Surrogate-model predictions

Within surrogate r2SCAN, the +1 state of Li(Si) diffusing via V(Si) in silicon is found to have a hopping barrier for long-range diffusion of 1.45 eV.
The +4 state of interstitial Pt in bixbyite Sc2O3 was studied in ML-estimated r2SCAN, where its migration energy equals 2.25 eV.
Re on the Y site paired with a Y vacancy with charge -1 in YOF (space group R-3m) (rhombohedral) was studied in ML-predicted r2SCAN, where its energy barrier for diffusion (excluding formation) equals 3.52 eV.
Within ML-estimated HSE06, Mo on the Al site paired with a Al vacancy, q = 0 in AlAs (zinc-blende) is found to have an activation energy for migration of 2.16 eV.
Within ML-predicted r2SCAN, Mg atom at an interstitial site in charge state +2 in SiC (4H) is found to have a kinetic barrier to long-range diffusion of 2.45 eV.
Within ML-r2SCAN, Br_F bound to a nearest-neighbour F vacancy carrying total charge +3 in fluorite CaF2 is found to have a hopping barrier for long-range diffusion of 1.95 eV.
Within ML-predicted r2SCAN, Ag(C) diffusing via V(C) in rock-salt TaC is found to have an activation energy for migration of 5.87 eV.
Within surrogate r2SCAN, B on the Zn site paired with a Zn vacancy [-1] in ZnTe (space group F-43m) (zinc-blende) is found to have a hopping barrier for long-range diffusion of 1.85 eV.
P_i^+5 in Y2O3 (space group Ia-3) (bixbyite) was studied in ML-predicted r2SCAN, where its diffusion barrier equals 2.67 eV.
Interstitially diffusing As, q = 0 in θ-Al2O3 was studied in ML-predicted HSE06, where its long-range migration barrier equals 0.18 eV.
The Ni_Hf-V_Hf pair with charge +2 in HfO2 (polar orthorhombic) was studied in ML-predicted r2SCAN, where its activation energy for migration equals 2.89 eV.
Vacancy-assisted Au on Si sites (with V_Si) in C54 TiSi2 was studied in estimated r2SCAN, where its migration barrier equals 1.35 eV.
Within ML-HSE06, interstitial Be [+2] in zircon, ZrSiO4 is found to have a hopping barrier for long-range diffusion of 0.42 eV.
The interstitial Ta atom [+1] in wurtzite AlN was studied in estimated r2SCAN, where its migration barrier equals 1.84 eV.
The Te_O-V_O pair in the +2 charge state in ZrO2 (space group P42/nmc) (tetragonal) was studied in ML-estimated HSE06, where its energy barrier for diffusion (excluding formation) equals 2.49 eV.
Within estimated HSE06, the Zr interstitial, q = +4 in LiTaO3 (rhombohedral) is found to have a long-range migration barrier of 3.49 eV.
Within ML-r2SCAN, the -5 state of Fe_Ti + V_Ti complex in TiO2 (anatase) is found to have a long-range migration barrier of 2.05 eV.
Ge migration by the interstitial mechanism in CdTe (space group F-43m) (zinc-blende, charge +1) was studied in ML-estimated HSE06, where its kinetic barrier to long-range diffusion equals 0.61 eV.
Tantalum migration by the interstitial mechanism in WSe2 (space group P63/mmc) (bulk 2H, charge +1) was studied in ML-estimated HSE06, where its migration barrier equals 1.53 eV.
Sr migration by the interstitial mechanism in SiO2 (space group P3221) (α-quartz, charge +2) was studied in surrogate HSE06, where its migration barrier equals 0.38 eV.
F_C bound to a nearest-neighbour C vacancy in TiC (space group Fm-3m) (rock-salt) was studied in estimated r2SCAN, where its migration enthalpy equals 3.2 eV.
Interstitial Br diffusion in BAs (space group F-43m) (zinc-blende, charge +1) was studied in surrogate r2SCAN, where its hopping barrier for long-range diffusion equals 1.78 eV.
K_Ge bound to a nearest-neighbour Ge vacancy with charge +1 in Ge (space group Fd-3m) (diamond-cubic) was studied in ML-predicted r2SCAN, where its kinetic barrier to long-range diffusion equals 1.89 eV.
Within ML-estimated r2SCAN, P_O bound to a nearest-neighbour O vacancy with charge +1 in tetragonal SrTiO3 is found to have a kinetic barrier to long-range diffusion of 1.31 eV.
Se atom at an interstitial site in the +2 charge state in C (diamond-cubic) was studied in estimated r2SCAN, where its migration barrier equals 4.18 eV.
The Ge interstitial in the -2 charge state in InP (zinc-blende) was studied in ML-HSE06, where its migration barrier equals 1.13 eV.
Within ML-predicted r2SCAN, the +5 state of Sb_i in Y3Al5O12 (garnet) is found to have a diffusion barrier of 2.01 eV.
Within ML-predicted r2SCAN, Ti_int, q = 0 in In0.5Ga0.5As, with In and Ga in alternate (001) planes (the real alloy is mostly random) is found to have a migration barrier of 0.98 eV.
Within estimated r2SCAN, vacancy-mediated Ba diffusion in ZnSe (space group F-43m) (zinc-blende, on Zn's site, paired with a vacancy of Zn, charge -2) is found to have a kinetic barrier to long-range diffusion of 1.83 eV.
Mobile interstitial Co, q = 0 in SnO2 (space group P42/mnm) (rutile) was studied in ML-predicted HSE06, where its kinetic barrier to long-range diffusion equals 0.23 eV.
Within ML-estimated HSE06, mobile interstitial Be carrying total charge 0 in GaP (zinc-blende) is found to have a migration barrier of 0.87 eV.
Interstitially diffusing I [-1] in GeO2 (α-quartz) was studied in surrogate r2SCAN, where its migration enthalpy equals 0.38 eV.